Approximate values: calculated results with some random noise added.

Here the transition level ε(+/−) measured from the VBM for a defect pair of In incorporated on the Hf sublattice and a vacant O site (In_{Hf}–Va_{O}) in monoclinic hafnium oxide (P2_1/c) is given by approximate r²SCAN as about 2.82 eV.
[approximate HSE] The transition level ε(0/−) measured from the VBM for substitutional Pt (Pt_{Si}) in silicon-I is 0.58 eV.
For Al on Si's site next to La on Hf's site in HfSiO4 (I41/amd) (remark: Al_Si–La_Hf can rearrange into a lower defect), we find the approximate HSE transition level ε(0/−) measured from the VBM to be 0.80 eV.
We consider a defect pair of Sc incorporated on the Hf sublattice and Si incorporated on the Hf sublattice (Sc_{Hf}–Si_{Hf}) in orthorhombic hafnium oxide (Pca2_1), for which the approximate r²SCAN transition level ε(−/2−) measured from the VBM is 4.1 eV.
System: H in an interstitial position (H_{i}) in rocksalt magnesium oxide; functional: approximate r²SCAN; transition level ε(+/−) measured from the VBM: about 4.3 eV.
Going by approximate r²SCAN, the transition level ε(3−/4−) measured from the VBM for a defect pair of Be incorporated on the Si sublattice and Mg incorporated on the Si sublattice (Be_{Si}–Mg_{Si}) in 4H-silicon carbide (remark: Be_Si–Mg_Si(-4) may not be converged) should be about 2.37 eV.
[approximate r²SCAN] The transition level ε(2+/+) measured from the VBM for P on In's site next to Se on P's site in zinc-blende InP (F-43m) is -0.1 eV.
For a defect pair of Al incorporated on the Ga sublattice and a vacant Ga site (Al_{Ga}–Va_{Ga}) in monoclinic IGZO (P2/m, chemically ordered alloy) (remark: Al_Ga–v_Ga can rearrange into a lower defect), the transition level ε(2−/3−) measured from the VBM expected from approximate r²SCAN is about 0.65 eV.
The approximate PBE0 data give the transition level ε(0/4−) measured from the VBM for interstitial O next to interstitial O in HfZrO4 (Pc, an ordered alloy) (remark: O_i–O_i(-4) may not be converged) as about 2.56 eV.
For a defect pair of S incorporated on the O sublattice and Sc incorporated on the Hf sublattice (S_{O}–Sc_{Hf}) in m-hafnium oxide (remark: the host may rearrange around S_O–Sc_Hf(+7); S_O–Sc_Hf(+7) may not be converged; S_O–Sc_Hf(+5) may not be converged; a level of S_O–Sc_Hf may be missing), approximate r²SCAN gives the transition level ε(7+/5+) measured from the VBM as -0.05 eV.
Result for Ga on Mg's site next to a vacancy of Mg in MgO (Fm-3m), approximate r²SCAN level, transition level ε(−/3−) measured from the VBM: 6.2 eV.
Method: approximate HSE; property: transition level ε(2+/+) measured from the VBM; structure: a defect pair of Mo incorporated on the In sublattice and Sn incorporated on the In sublattice (Mo_{In}–Sn_{In}) in c-indium oxide (remark: at or just beyond a band edge in HSE06); value: 2.68 eV.
Method: approximate PBE0; property: transition level ε(0/−) measured from the VBM; structure: a defect pair of Na incorporated on the Ca sublattice and a native F interstitial (Na_{Ca}–F_{i}) in fluorite calcium fluoride; value: about 2.14 eV.
